Machine-learning estimates, not calculations

1. HfZrO4 [Pc], vacancy left by a missing Hf atom paired with the Cd_Zr substitutional defect at nearest-neighbour distance, an ordered alloy: surrogate HSE06 binding energy (positive if they attract) (between neutral defects) 1.26 eV
2. In0.5Ga0.5As, with In and Ga in alternate (001) planes (the real alloy is mostly random), Sc on Ga's site next to Te on As's site: ML-predicted HSE06 binding energy for all-neutral constituents 0.07 eV
3. fluorite CaF2, C on F's site next to Mg on Ca's site: ML-HSE06 reaction energy gain for C_F(-1) + Mg_Ca(0) → C_F–Mg_Ca(-1) 0.68 eV
4. bulk 2H-MoS2, Nb_Mo-V_Mo pair: ML-predicted HSE06 pair binding energy at total charge 0 0.34 eV
5. wurtzite AlN, complex formed by a vanadium interstitial and zinc incorporated on the aluminum sublattice: surrogate HSE06 hybrid DFT binding energy (energy cost of separating the pair) for neutral pair from neutral constituents 4.36 eV
6. rutile GeO2, Be_Ge-P_Ge pair: ML-HSE06 binding energy (positive if they attract) (Be_Ge(0) + P_Ge(+1) → Be_Ge–P_Ge(+1)) 0.6 eV
7. zircon, ZrSiO4, Se on O's site next to interstitial H: ML-HSE06 binding energy (positive if they attract) (between neutral defects) 0.29 eV
8. cubic Y2O3 [Ia-3], N_i interstitial beside a chlorine interstitial: ML-predicted HSE06 binding energy (positive if they attract) (Cl_i(-1) + N_i(-2) → Cl_i–N_i(-3)) -0.17 eV
9. β-Ga2O3 [C2/m], N at an interstitial site adjacent to As at a site normally held by O: estimated HSE06 neutral-state association energy 0.96 eV
10. monoclinic HfO2, Mg on Hf's site next to interstitial Cr: ML-predicted HSE06 Fermi-level-dependent binding energy at the host's own trapped hole's level 0.32 eV
11. 3C-SiC [F-43m], complex of a Ge_C substitution and a Si vacancy: ML-estimated HSE06 reaction energy gain for Ge_C(+1) + v_Si(0) → Ge_C–v_Si(+1) 3.19 eV
12. θ-Al2O3, substitutional Ba on the Al sublattice paired with an extra, interstitial Be atom: estimated HSE06 association energy for Ba_Al(0) + Be_i(+2) → Ba_Al–Be_i(+2) 0.66 eV
13. hexagonal La2O3, Cl_O-Zr_La pair: estimated HSE06 binding energy (positive if they attract) (Cl_O(-1) + Zr_La(-1) → Cl_O–Zr_La(-2)) 0.75 eV
14. zinc-blende CdTe, Na replacing a Cd atom beside La substituting for Cd: surrogate HSE06 binding energy (positive if they attract) (La_Cd(+1) + Na_Cd(-1) → La_Cd–Na_Cd(0)) 0.29 eV
15. wurtzite ZnO, nearest-neighbor pair of Nb at a Zn site and Fe substituting for Zn: ML-predicted HSE06 E_B (neutral) 0.2 eV
16. zinc-blende InP [F-43m], arsenic at an indium site next to an arsenic atom occupying an indium site: ML-HSE06 stabilization energy of the pair in As_In(0) + As_In(0) → As_In–As_In(0) 0.36 eV
17. c-BN, nearest-neighbour configuration of one Sn atom in place of a host B atom and K occupying one B site: surrogate HSE06 binding energy (positive if they attract) (K_B(-1) + Sn_B(+1) → K_B–Sn_B(0)) 1.29 eV
18. C [Fd-3m], B in place of one C atom paired with a vacant C site: ML-predicted HSE06 stabilization energy of the pair in B_C(-1) + v_C(+2) → B_C–v_C(+1) 3.79 eV
19. tungstenite (WS2) [P63/mmc], Mo on the W sublattice paired with a single Ti atom replacing W at nearest-neighbour distance: surrogate HSE06 binding energy (positive if they attract) (Mo_W(0) + Ti_W(-1) → Mo_W–Ti_W(-1)) -0.12 eV
20. romarchite (SnO), nearest-neighbour pair of Sn on the O sublattice and one Na atom in place of a host Sn atom: ML-estimated HSE06 Fermi-level-dependent binding energy at mid-gap 1.91 eV
21. Si2N2O [Cmc21], B on Si's site next to interstitial O: ML-HSE06 energy gain upon B_Si(-1) + O_i(-2) → B_Si–O_i(-3) -1.23 eV
22. MgO [Fm-3m], C-on-O substitution and one F atom in an interstitial position side by side: ML-estimated HSE06 binding energy of the pair in charge state -1 1.19 eV
23. zinc-blende SiGe [F-43m], Br substituting for Si in the first coordination shell of the As-on-Si substitution, an ordered alloy: surrogate HSE06 neutral complex dissociation energy 0.6 eV
24. diamond cubic Si [Fd-3m], H_i interstitial paired with interstitial Si: surrogate HSE06 charge-neutral pair binding energy 2.33 eV